Q: What does ML-r²SCAN give for tetragonal Cu6CrMo (P4/mmm)?
A: The wavelength at the reflectance minimum is 521 nm.

Q: What does ML-r²SCAN give for C3MgCo (Pm-3m)?
A: The wavelength at the reflectance minimum is 488 nm.

Task: estimate the ML-r²SCAN+rVV10 result for hexagonal CdCo2Sb2 (P6_3/mmc).
Answer: wavelength at the reflectance minimum 476 nm

Q: What does ML-r²SCAN give for tetragonal GaCuCa (P4/nmm)?
A: The wavelength at the reflectance minimum is 545 nm.

Task: estimate the ML-r²SCAN result for tetragonal LiNi2ScB (P4/mmm).
Answer: wavelength at the reflectance minimum 488 nm

Q: What does ML-r²SCAN give for cubic Au12Cu4ErDy3Ca4 (F-43m)?
A: The wavelength at the reflectance minimum is 452 nm.

Q: What does ML-r²SCAN give for monoclinic Pt4PdZn2Al3Sr2 (C2/m)?
A: The wavelength at the reflectance minimum is 443 nm.

Q: What does ML-r²SCAN give for tetragonal BiZn2Y5 (I4/mcm)?
A: The wavelength at the reflectance minimum is 439 nm.

Task: estimate the ML-r²SCAN result for Mg6Pt2Zn (Immm).
Answer: wavelength at the reflectance minimum 518 nm

Task: estimate the ML-r²SCAN result for cubic GaPtFeSc (F-43m).
Answer: wavelength at the reflectance minimum 498 nm

Q: What does ML-r²SCAN give for orthorhombic Zn11Sc (Cmmm)?
A: The wavelength at the reflectance minimum is 567 nm.

Task: estimate the ML-r²SCAN result for trigonal Sc3YC2S2 (P3m1).
Answer: wavelength at the reflectance minimum 433 nm